Estimated by a model fitted to DFT

| Crystal | Symmetry | System | Theory | Remark | Result |
|---|---|---|---|---|---|
| ordered ferroelectric Hf0.5Zr0.5O2 | - | Mn diffusing interstitially, q = +3 | ML-r²SCAN | - | migration barrier 2.15 eV |
| beta-Ga2O3 | C2/m | Sb on Ga's site next to interstitial H | ML-predicted HSE | shallow levels aren't counted | transition level above valence band (+3/+1) 2.89 eV |